These calculated values have been blurred a little, so none is exact

The 1NN complex of a single F atom replacing C with an interstitial F atom in 4H-SiC was studied in approximate HSE06, where its neutral binding energy equals 5.06 eV.
Within approximate HSE06, Ba at a site normally held by Hf in the first coordination shell of Lu on the Hf sublattice in monoclinic HfO2 (remark: the host may rearrange around Ba_Hf–Lu_Hf(-1); the host may rearrange around Ba_Hf(0)) is found to have a stabilization energy of the pair in Ba_Hf(0) + Lu_Hf(-1) → Ba_Hf–Lu_Hf(-1) of 0.54 eV.
La on Al's site next to Si on Al's site in α-Al2O3 was studied in approximate HSE06, where its binding energy of the complex formed via La_Al(+1) + Si_Al(+1) → La_Al–Si_Al(+2) equals 0.16 eV.